Task: estimate the ML-r²SCAN+rVV10 result for Mg3Zr4O10(O2) (space group Cc).
Answer: shear modulus 66 GPa